Summary
Br1 In2 Nd1 O4 (P4/mmm)
ML-estimated lattice parameter a: 4.294 Å
In contrast, Be12Mn intermetallic (I4/mmm) has an ML-estimated lattice parameter of 7.34 Å.